Surrogate-model predictions

P6222 NbGe2(10-10) on P4/mbm Mo3B2(201) by ML-estimated r²SCAN+rVV10 => interfacial work of separation 3.5 J/m^2
monoclinic NbTe2(20-1) with a hexagonal WN(0001) overlayer by ML-estimated r²SCAN+rVV10 => interfacial work of separation 1.89 J/m^2